The following values are all machine-learning estimates of the named functional's results, rather than calculations or measurements. Some random noise has been added.

Estimated pairwise binding energy for wurtzite GaN containing the C interstitial and Se occupying one N site as nearest neighbours (remark: all defects neutral) (ML-estimated HSE06): about 1.6 eV.
System: Cu(001) in contact with MoB(112) (α-MoB structure) across an interface containing 1.0e15 atoms/cm² of Mg (remark: not checked against measurements); functional: ML-estimated r2SCAN; work of separation (relaxed, with the impurity staying on whichever surface gives the lower energy): 2.30 J/m².
ML-estimated r2SCAN | a single Au interstitial sitting between the NbS (relaxed from COD 1539266) film and the Si(001) surface (remark: an idealized interface) | segregation energy (minimum dopant energy over interface sites minus its energy within the semiconductor) | -2.3 eV
Applied to Hf at an interstitial site and N at a site normally held by Si side by side in SiGe (F-43m), ML-estimated HSE06 gives the pair dissociation energy (energy needed to split the neutral pair into isolated neutral defects) as 2.63 eV.
ML-estimated r2SCAN predicts the interfacial dopant segregation energy for an extra vanadium atom between lattice sites where NiGe meets Si(111) (remark: an idealized interface) to be -2.0 eV.
The ML-estimated HSE06 value of the defect-defect binding energy for the nearest-neighbour configuration of an interstitial Ru atom and one N atom in place of a host O atom in anatase TiO2 (remark: all defects neutral) is 2.71 eV.
We report the ML-estimated HSE06 pair binding energy (energy of the isolated neutral defects minus that of the neutral pair) for the nearest-neighbour configuration of Ta at an interstitial site and an interstitial Ag atom in InGaZnO4 as 0.1 eV.
In this work, the defect-pair binding energy for a vacancy left by a missing Y atom paired with the F-on-O substitution at nearest-neighbour distance in Y2O3 (remark: all defects neutral) at the ML-estimated HSE06 level is 5.1 eV.
In the ML-estimated r2SCAN+rVV10 description of the interface between RuAl(110) and W-ended tungsten carbide-type WC(0001) containing 6.2e14 B atoms per square centimetre (remark: this method has passed no lab check, and failed one on pairs that react), the relaxed separation work is about 5.3 J/m2.
Applied to the C_Ge substitutional defect at the interface that Ge(111) forms with Nb (remark: an idealized interface), ML-estimated r2SCAN gives the segregation energy (negative when the best interface site is more stable than a site inside the semiconductor) as about -1.66 eV.
Estimated segregation energy (energy change on moving the dopant from inside the semiconductor to its most stable interface site) for a single O interstitial at an interface site in the Ca (fcc)/Si(110) stack (remark: an idealized interface) (ML-estimated r2SCAN): -3.4 eV.
The value we adopt for the ML-estimated r2SCAN segregation energy (energy change on moving the dopant from inside the semiconductor to its most stable interface site) of Sn occupying one Si site at the Sc3In/Si(110) interface (remark: an idealized interface) is about -0.2 eV.
Going by ML-estimated HSE06, the stepwise interstitial binding energy for interstitial Mo attached to the vacancy-centred B3V cluster in silicon (remark: all defects neutral) should be 3.5 eV.
For N substituting for O in the first coordination shell of Sr on the Si sublattice in hafnon, HfSiO4, we find the ML-estimated HSE06 binding energy (drop in energy from two distant neutral defects to one neutral pair) to be 2.07 eV.
The ML-estimated r2SCAN value of the segregation energy (final minus initial energy as the dopant leaves the semiconductor interior for the best interface site) for W at an interstitial site at an interface site in the Sr5Ge3/Si(110) stack (remark: an idealized interface) is -2.08 eV.
According to ML-estimated r2SCAN+rVV10, the impurity-modified work of separation for CuPd(110) on Mo2N(001) (anti-anatase structure) with 5.5 P atoms per square nanometre between them (remark: this method has passed no lab check, and failed one on pairs that react) equals 2.86 J/m2.
Here the defect-pair binding energy (all species neutral, positive for attraction) for a defect pair in germanium with O at a site normally held by Ge next to Ta on a host lattice site is given by ML-estimated HSE06 as 3.3 eV.
In this work, the pair binding energy for a pair of adjacent defects in silicon comprising Al on a host lattice site and a single Zr atom replacing Si (remark: all defects neutral) at the ML-estimated HSE06 level is 0.78 eV.
